Estimated by a model fitted to DFT

Compound; Space group; System; Theory; Migration barrier [eV]
cadmium telluride; F-43m; N interstitial migration, zinc-blende, q = +1; surrogate r²SCAN; 0.86
ZrO2; P42/nmc; Ge migration by the interstitial mechanism, tetragonal, charge 0; surrogate HSE06; 1.35
silicon carbide; F-43m; diffusion of the Mo_{C}-V_{C} complex, 3C, q = +3; ML-estimated r²SCAN; 6.24
yttrium oxide; Ia-3; vanadium interstitial migration, bixbyite, q = +5; ML-r²SCAN; 1.87